Machine-learning estimates, not calculations

compound, functional, remark, ideal work of separation [J/m^2]
cubic CsF(100) covered by monoclinic Pt6Si5(001), surrogate r2SCAN+rVV10, this method failed a lab check: work of separation, 0.41
P63/mmc AuSn(10-11) on Pm-3m RuAl(100), surrogate r2SCAN+rVV10, -, 3.88
hexagonal Re(10-10) covered by hexagonal TaB2(0001), surrogate r2SCAN+rVV10, -, 6.2
monoclinic LuNbO4(010) covered by orthorhombic HfGeTe4(010), surrogate r2SCAN+rVV10, -, 0.21
tetragonal TaAs(103) covered by hexagonal Sr(10-11), surrogate r2SCAN+rVV10, -, 1.79
hexagonal Ta3AlC2(0001) covered by orthorhombic CoGe2(110), surrogate r2SCAN+rVV10, -, 4.54
hexagonal MgTe(11-20) covered by B20 PdGa(100), surrogate r2SCAN+rVV10, this method failed a lab check: work of separation, 0.77
fcc Pt(110) covered by cubic ZrRh3(111), surrogate r2SCAN+rVV10, -, 4.42
hexagonal WSe2(0001) covered by fluorite-type NiSi2(111), surrogate r2SCAN+rVV10, this method failed a lab check: work of separation, 0.36
tetragonal Sr2ZnN2(001) covered by C15 YPt2(111), surrogate r2SCAN+rVV10, this method failed a lab check: work of separation, 1.48
orthorhombic TiSi(210) covered by cubic Ir(111), surrogate r2SCAN+rVV10, -, 4.8
Pm-3m MgPd(100) on P42/mnm CrO2(100), surrogate r2SCAN+rVV10, -, 2.93
trigonal MgBr2(0001) covered by orthorhombic AlTaO4(001), surrogate r2SCAN+rVV10, -, 0.22
fcc Rh(111) covered by bcc Ta(110), surrogate r2SCAN+rVV10, -, 5.93
orthorhombic Ca2SiO4(100) covered by cubic YZn(100), surrogate r2SCAN+rVV10, this method failed a lab check: work of separation, 1.04
trigonal BaMg2Sb2(0001) covered by monoclinic CuAl(10-1), surrogate r2SCAN+rVV10, this method failed a lab check: work of separation, 1.55
monoclinic Zn3Mo2O9(101) covered by TiSi2(001) [Cmcm], surrogate r2SCAN+rVV10, this method failed a lab check: work of separation, 0.93
R-3m TlBiS2(10-11) on F-43m ZnS(110), surrogate r2SCAN+rVV10, -, 0.36
scheelite CaWO4(001) covered by cubic YZn(110), surrogate r2SCAN+rVV10, this method failed a lab check: work of separation, 1.23
orthorhombic Ag2GeO3(001) covered by orthorhombic Mo2C(111), surrogate r2SCAN+rVV10, this method failed a lab check: work of separation, 3.1
cubic Cu3Au(100) covered by orthorhombic HfSi2(001), surrogate r2SCAN+rVV10, -, 3.37
Fm-3m Ir(110) on Pnma Sb2S3(101), surrogate r2SCAN+rVV10, this method failed a lab check: work of separation, 2.81
Cmc21 ZrGeTe4(010) on Pnma GdScO3(100), surrogate r2SCAN+rVV10, -, 0.33
ε-GaSe(0001) covered by tetragonal Ti4O5(101), surrogate r2SCAN+rVV10, this method failed a lab check: work of separation, 1.47